# Output of a DFT surrogate for real and hypothetical materials

GaSr3Na3As4 [P6_3mc, No. 186]
functional: ML-HSE06 hybrid DFT
electronic permittivity: 7.17

In2Sr2O5 [P-1, No. 2]
functional: ML-HSE06 hybrid DFT
electronic permittivity: 3.68

WCrBiO6 [P-31c, No. 163]
functional: ML-HSE06 hybrid DFT
electronic permittivity: 5.63

BeB2O4 [P2_1/m, No. 11]
functional: ML-HSE06 hybrid DFT
electronic permittivity: 2.87

Ti2Zn2BaO7 [Imm2, No. 44]
functional: ML-r2SCAN meta-GGA
electronic permittivity: 4.60

Li2OHCl [Pnma, No. 62]
functional: ML-r2SCAN meta-GGA
electronic permittivity: 2.18

V3MgSi2O8 [C2/c, No. 15]
functional: ML-r2SCAN+U and HSE06
electronic permittivity: 3.63

CoBAu2S4 [P2_1/c, No. 14]
functional: ML-HSE06 hybrid DFT
electronic permittivity: 8.0

ScZn2SbO6 [R3, No. 146]
functional: ML-r2SCAN meta-GGA
electronic permittivity by r2SCAN: 4.23

V2Zn3O8 [C2/c, No. 15]
functional: ML-r2SCAN meta-GGA
electronic permittivity by r2SCAN: 4.12

Si2P3H [Cmc21]
functional: ML-r2SCAN meta-GGA
electronic permittivity: 7.88

MgAg2SiTe4 [I-4, No. 82]
functional: ML-r2SCAN meta-GGA
electronic permittivity by r2SCAN: 7.93

Mg2Ge3O8 [P4_332, No. 212]
functional: ML-HSE06 hybrid DFT
electronic permittivity: 3.13

ordered Hf0.4Ti0.6HO2 [P2_1/m, No. 11]
functional: ML-r2SCAN+U and HSE06
electronic permittivity: 4.08

GaCoLiF6 [C2, No. 5]
functional: ML-HSE06 hybrid DFT
electronic permittivity: 2.20

MgSnTe2 [P3m1]
functional: ML-r2SCAN meta-GGA
electronic permittivity by r2SCAN: 10.3